ZnO(10-10) with a Pd3Sn overlayer by ML-r²SCAN with HSE06 band edges (remark: this method failed a lab check) → electron barrier 0.19 eV
O-terminated diamond(111) with a NiSb2 overlayer by ML-r²SCAN with HSE06 band edges (remark: this method failed a lab check) → electron barrier 3.99 eV